Estimated by a model fitted to DFT

ferroelectric orthorhombic HfO2, Mg_Hf–W_Hf by ML-estimated DFT-HSE06 => pair binding energy for Fermi level at the host's own trapped hole's level (energy cost of separating the pair) 0.18 eV
bixbyite O3Sc2, S_O–Ni_i by ML-DFT-HSE06 => pair binding energy for S_O^{••••} + Ni_i^{••} ⇌ (S_O–Ni_i)^{••••••} (energy cost of separating the pair) -1.58 eV
cubic diamond (C), Sb_C–Zn_C by estimated DFT-HSE06 => pair binding energy for EF at midgap (energy cost of separating the pair) 2.1 eV
α-Al2O3, Hf_Al–Y_Al by ML-predicted DFT-HSE06 => pair binding energy for Hf_Al^{•} + Y_Al^{•} ⇌ (Hf_Al–Y_Al)^{••} (energy cost of separating the pair) -0.1 eV
4H-SiC (P63mc), interstitial Cl next to interstitial N by ML-predicted DFT-HSE06 => pair binding energy for Cl_i^{•} + N_i^{•} ⇌ (Cl_i–N_i)^{••} (energy cost of separating the pair) 0.96 eV
wurtzite GaN (P63mc), S on N's site next to interstitial C by ML-predicted DFT-HSE06 => pair binding energy for neutral pair from neutral constituents (energy cost of separating the pair) 0.81 eV
GaInO4Zn (P2/m), Al_In–Ti_Ga, chemically ordered alloy by estimated DFT-HSE06 => pair binding energy for EF at the CBM (energy cost of separating the pair) 0.06 eV
β-Ga2O3 (C2/m), Al on Ga's site next to interstitial vanadium (V, which isn't a vacancy) by surrogate DFT-HSE06 => pair binding energy for EF at the CBM (energy cost of separating the pair) 0.02 eV
2H-S2W (P63/mmc), Fe_W–La_W by ML-estimated DFT-HSE06 => pair binding energy for neutral pair from neutral constituents (energy cost of separating the pair) 0.5 eV
zinc blende AsGa (F-43m), B_Ga–Ta_Ga by ML-estimated DFT-HSE06 => pair binding energy for B_Ga^{×} + Ta_Ga^{••} ⇌ (B_Ga–Ta_Ga)^{••} (energy cost of separating the pair) -0.04 eV
diamond cubic Si (Fd-3m), F_i–Ni_i by ML-DFT-HSE06 => pair binding energy for F_i′ + Ni_i^{×} ⇌ (F_i–Ni_i)′ (energy cost of separating the pair) 0.36 eV
periclase (MgO), P_O–Ni_i by estimated DFT-HSE06 => pair binding energy for P_O′ + Ni_i^{×} ⇌ (P_O–Ni_i)′ (energy cost of separating the pair) 0.76 eV
monoclinic ZrO2 (P21/c), Ag on Zr's site next to F on O's site by estimated DFT-HSE06 => pair binding energy for Ag_Zr′′′ + F_O^{•} ⇌ (Ag_Zr–F_O)′′ (energy cost of separating the pair) 1.21 eV
tetragonal SrTiO3 (I4/mcm), Sc on Sr's site next to interstitial Be by ML-predicted DFT-HSE06 => pair binding energy for neutral pair from neutral constituents (energy cost of separating the pair) 0.25 eV
zinc blende InP, O_P–Re_In by ML-predicted DFT-HSE06 => pair binding energy for O_P^{•} + Re_In^{×} ⇌ (O_P–Re_In)^{•} (energy cost of separating the pair) 0.56 eV
bromellite (BeO), B_Be–Ga_Be by ML-predicted DFT-HSE06 => pair binding energy for EF at the CBM (energy cost of separating the pair) -1.48 eV
HfO4Zr (Pc), Sc_Zr–Zr_Hf, chemically ordered alloy by ML-estimated DFT-HSE06 => pair binding energy for Sc_Zr′ + Zr_Hf′′ ⇌ (Sc_Zr–Zr_Hf)′′′ (energy cost of separating the pair) -0.16 eV
zircon-type O4SiZr, Sn_Si–Cl_i by ML-DFT-HSE06 => pair binding energy for Sn_Si′′ + Cl_i′ ⇌ (Sn_Si–Cl_i)′′′ (energy cost of separating the pair) 0.09 eV
zinc blende GeSi (F-43m), Ge_i–O_i, chemically ordered alloy by ML-DFT-HSE06 => pair binding energy for Ge_i^{×} + O_i^{×} ⇌ (Ge_i–O_i)^{×} (energy cost of separating the pair) 0.67 eV
rutile O2Sn, N_O–F_i by surrogate DFT-HSE06 => pair binding energy for N_O^{×} + F_i^{•} ⇌ (N_O–F_i)^{•} (energy cost of separating the pair) 1.73 eV
wurtzite ZnO (P63mc), Ga on Zn's site next to interstitial Li by estimated DFT-HSE06 => pair binding energy for Ga_Zn^{•} + Li_i^{•} ⇌ (Ga_Zn–Li_i)^{••} (energy cost of separating the pair) -0.56 eV
zinc blende AlAs (F-43m), B_Al–Te_As by estimated DFT-HSE06 => pair binding energy for EF at midgap (energy cost of separating the pair) 0.11 eV
β-N4Si3, Fe_Si–Ge_Si by ML-DFT-HSE06 => pair binding energy for EF at the CBM (energy cost of separating the pair) -1.4 eV
bixbyite In2O3 (Ia-3), C_O–V_In by ML-estimated DFT-HSE06 => pair binding energy for C_O^{••} + V_In^{×} ⇌ (C_O–V_In)^{••} (energy cost of separating the pair) 6.47 eV
bixbyite O3Y2, V_Y–Co_i by estimated DFT-HSE06 => pair binding energy for V_Y′′′ + Co_i^{••} ⇌ (V_Y–Co_i)′ (energy cost of separating the pair) 3.38 eV
alpha-quartz GeO2 (P3121), Nb on Ge's site next to interstitial Cr by ML-DFT-HSE06 => pair binding energy for EF at the CBM (energy cost of separating the pair) 1.05 eV
wurtzite AlN (P63mc), Al_i–Al_i by ML-estimated DFT-HSE06 => pair binding energy for Al_i^{×} + Al_i^{•} ⇌ (Al_i–Al_i)^{•} (energy cost of separating the pair) 2.11 eV
quartz (O2Si) (P3221), Sb_Si–V_Si by surrogate DFT-HSE06 => pair binding energy for Sb_Si′ + V_Si′′ ⇌ (Sb_Si–V_Si)′′′ (energy cost of separating the pair) 3.12 eV
CuAu-I ordered InGaAs2 (P-4m2), P on Ga's site next to Si on In's site, an ordered alloy by ML-predicted DFT-HSE06 => pair binding energy for P_Ga^{•} + Si_In^{•} ⇌ (P_Ga–Si_In)^{••} (energy cost of separating the pair) -0.21 eV
diamond-cubic Ge, Cu_i–N_i by estimated DFT-HSE06 => pair binding energy for Cu_i^{•} + N_i^{×} ⇌ (Cu_i–N_i)^{•} (energy cost of separating the pair) 0.59 eV
cubic AsB (F-43m), Sr_B–V_B by ML-DFT-HSE06 => pair binding energy for neutral pair from neutral constituents (energy cost of separating the pair) 2.02 eV
2H-Se2W, C_W–Sc_W by ML-DFT-HSE06 => pair binding energy for EF at the VBM (energy cost of separating the pair) 1.03 eV